Approximate values from a learned model for possibly hypothetical materials (not simulated directly)

Calculations on amorphous Si<sub>0.53</sub>B<sub>0.41</sub>W<sub>0.06</sub>O<sub>1.855</sub> with ML-r²SCAN+rVV10 (remark: a learned potential made the glass) yield a tensile modulus of 43.2 GPa.